ML-r²SCAN+rVV10 predicts that Ca3LaAsTe2Se in R3m has a hole mass of 0.70 m_e.

ML-r²SCAN+rVV10 gives Sb8Cd3MoTe12 in P1 a shear modulus of 13.8 GPa.

an ML model of the study of a defect (r²SCAN, against HSE06's band edges) gives Co on O's site in HfZrO4 in P-4m2 (remark: further charges may be stable) a defect's formation energy in mid-gap, under the growth that favours it of 1.65 eV.

ML-DFT (r2SCAN) predicts that C dissolved in Ni at 800 K has a free energy of segregation to grain boundaries of -0.80 eV.